CdGaFeIr2 (space group R-3m); ML-DFT (r2SCAN); elastic stiffness C12: 140 GPa
SrCaSc2Ge2 (space group P4/nmm); ML-DFT (r2SCAN); elastic stiffness C12: 27 GPa
K7Co3O8 (space group P-1); ML-r2SCAN+U; elastic stiffness C12: 27 GPa
Mn6Ga4Sn3Pt (space group R3m); ML-DFT (r2SCAN); elastic stiffness C12: 52 GPa
Zn8Cu12Si4Pt3 (space group P63mc); ML-DFT (r2SCAN); elastic stiffness C12: 118 GPa
Ra9Bi3N2 (space group P-3m1); ML-r2SCAN+rVV10; elastic stiffness C12: 17 GPa
CaPtGeN (space group P4/nmm); ML-DFT (r2SCAN); elastic stiffness C12: 94 GPa
Ho2Au2Ge (space group P42/mnm); ML-DFT (r2SCAN); elastic stiffness C12: 80 GPa
LaHfAl2Au5 (space group Cmmm); ML-DFT (r2SCAN); elastic stiffness C12: 93 GPa
Ba12InSi3S20 (space group Pm); ML-r2SCAN+rVV10; elastic stiffness C12: 27 GPa
Cs2CrMn(CO)6 (space group P21/c); ML-DFT (r2SCAN); elastic stiffness C12: 21 GPa
Cd3Al2Se6 (space group R3); ML-r2SCAN+rVV10 and r2SCAN; elastic stiffness C12: 30 GPa
Ho2Ga3Si2 (space group C2/m); ML-DFT (r2SCAN); elastic stiffness C12: 53 GPa
CaPt2In (space group P63/mmc); ML-DFT (r2SCAN); elastic stiffness C12: 93 GPa
BaPt2Zn (space group R-3m); ML-DFT (r2SCAN); elastic stiffness C12: 72 GPa
Tl2SrTa2O7 (space group P-1); ML-DFT (r2SCAN); elastic stiffness C12: 49 GPa
ThScAl (space group P4mm); ML-DFT (r2SCAN); elastic stiffness C12: 41 GPa
Nb2Co3Ir3 (space group Pm); ML-DFT (r2SCAN); elastic stiffness C12: 156 GPa
Sc3Rh2In (space group P4/mmm); ML-DFT (r2SCAN); elastic stiffness C12: 70 GPa
Ag3SnBr7 (space group Cm); ML-DFT (r2SCAN); elastic stiffness C12: 15 GPa
C4H2FeN2O5S (space group P21); ML-r2SCAN+rVV10; elastic stiffness C12: 19 GPa
MgZn4Ru5 (space group P4/mmm); ML-DFT (r2SCAN); elastic stiffness C12: 150 GPa
Zn8Ga15SbO32 (space group R-3m); ML-DFT (r2SCAN); elastic stiffness C12: 140 GPa
LaNbIr2Al (space group I-4m2); ML-DFT (r2SCAN); elastic stiffness C12: 143 GPa